The (011̄2) face of Pd₁₃Sn₉ (P3₁21) was studied in ML-r²SCAN, where its work function equals 4.6 eV.
Within ML-r2SCAN+rVV10 with HSE06 band edges, a Li interstitial defect in zirconium diselenide (ZrSe₂) (P3̄m1) (remark: further charges may be stable) is found to have a transition level above valence band (+1/0) of 1.0 eV.
Within ML-r2SCAN+rVV10, the (001) face of Ni₂CuZn (P4/mmm) is found to have a work function of 4.5 eV.
amorphous Si84P16 oxide was studied in ML-r2SCAN+rVV10 (remark: a learned potential made the glass), where its density equals 2.3 g/cm³.
Within ML-r²SCAN, Ta₃N₂S₂ (R3̄m) is found to have a bulk modulus of 71 GPa.
CrSbS (P2₁3) was studied in ML-HSE06, where its electronic permittivity equals 14.
F substituting for S in SrB₂S₄ (P2₁/c) (at the allowed chemical potentials that minimize its formation energy) was studied in ML-r2SCAN with HSE06 band edges (remark: further charges may be stable), where its formation energy with Fermi level in mid gap equals 1.5 eV.
Within ML-r²SCAN, a crystalline IrGa electrode on a-ZrO₂, with 2 O/nm² at the interface (remark: a learned potential made the glass) is found to have a unrelaxed work of separation of 2.4 J/m².
A H interstitial defect in Mg₃HgS₄ (P4̄3m) was studied in an ML model of the study of a defect (r2SCAN, against HSE06's band edges) (remark: further charges may be stable), where its defect's formation energy in mid-gap, under the growth that favours it equals 1.1 eV.
Ni₂Sc₂Si (P4₂/mcm) was studied in ML-r²SCAN, where its phonon-limited resistivity at 300 K equals 37 μΩ cm.
Within ML-r²SCAN, Ag₂InGaSe₄ (P1) (calculated at 300 K) is found to have an isotopically pure lattice thermal conductivity of 0.6 W/(m K).
A neutral missing Cu atom in Cu₂Pt₇ (P3̄1m) (Cu-rich) was studied in ML-r²SCAN, where its formation energy equals 1.0 eV.
Within an ML model of a dielectric-dependent hybrid with spin–orbit coupling, SrTiO₃/LaAlₓIn₁₋ₓO₃ (x = 0.5), pseudomorphic on CaTiO₃(001) (remark: this method failed a lab check) is found to have an electron barrier from the first layer into the second of 2.6 eV.
Ca₂TiO₄ (Pbam) was studied in ML-r2SCANh, where its electronic permittivity equals 4.1.
AuSn₂ (Fm3̄m) was studied in ML-PBEsol with spin–orbit coupling, where its phonon-limited resistivity at 300 K equals 15 μΩ cm.
the RuGa/AlN(0001) interface was studied in ML-r²SCAN, where its interface energy equals 2.2 J/m².
Within ML-r2SCAN with hybrid band edges, a-Hf₀.₆In₀.₄O₁.₈ in contact with Ga₂AsP (remark: a learned potential made the glass; this method failed a lab check) is found to have an electron barrier of 0.1 eV.
Within ML-r²SCAN, yttrium monoselenide (YSe) (Pm3̄m) is found to have a phonon-limited resistivity at 300 K of 79 μΩ cm.
Ga substituting for Sb in KSb (P2₁/c) was studied in ML-DD-RSH-CAM (remark: further charges may be stable), where its transition level above valence band (0/-1) equals 1.1 eV.
CuNi2Pd2 (I4/mmm) was studied in ML-r²SCAN, where its bulk modulus equals 185 GPa.
the Hf₅Sn₃/AlGaN₂(101̄0) interface was studied in ML-r²SCAN, where its interface energy equals 0.2 J/m².
Zr2Ni2Zn (Immm) was studied in ML-r2SCAN+rVV10, where its shear modulus equals 47 GPa.
LiMnCrF₆ (P3̄1c) was studied in ML-r2SCAN+U+rVV10, where its mean electron effective mass equals 17 m_e.
Within ML-r²SCAN, SrZnAuGa (R3m) is found to have a bulk modulus of 56 GPa.
Within ML-r²SCAN, TbIr₂B₂ (Fddd) is found to have a phonon-limited resistivity at 300 K of 48 μΩ cm.
Within ML-r²SCAN, the (121) face of CaCdSi₂P₄ (I4̄) is found to have a surface energy of 0.7 J/m2.
melt-quenched amorphous Ga₀.₀₆Ge₀.₁₃Sb₀.₆₉S₀.₁₂ was studied in ML-r2SCAN+rVV10 (remark: a learned potential made the glass), where its formation energy equals 0.0 eV/atom.
Ce₂OCl₃ (C2/m) was studied in ML-HSE06, where its predicted band gap equals 1.3 eV.
Within ML-r²SCAN, CdCuAl2 (Fm-3m) is found to have a plasma frequency of 8.2 eV.
The (112̄0) face of Mg₄HgS₅ (R3m) was studied in ML-r2SCAN+rVV10, where its ionization energy equals 6.0 eV.
Li₂MgSiSe₄ (Iba2) was studied in ML-r²SCAN, where its mean linear thermal expansion at 300 K equals 13 ppm/K.
AlAs0.375P0.625/AlAs0.125P0.875 on GaAs(001) was studied in ML-HSE06 with spin–orbit coupling (remark: this method failed a lab check), where its electron barrier from the first layer into the second equals -0.1 eV.